At the ML-r²SCAN+rVV10 with HSE06 band edges level, P63/mmc GaSe(0001) on Fdd2 PtF4(100) shows a valence band offset ΔEv (positive if lower in PtF4) of 2.14 eV.

At the ML-r²SCAN+rVV10 with HSE06 band edges level, Fm-3m RbCl(100) on P4/nmm WO3(001) shows a valence band offset ΔEv (positive if lower in WO3) of 1.08 eV.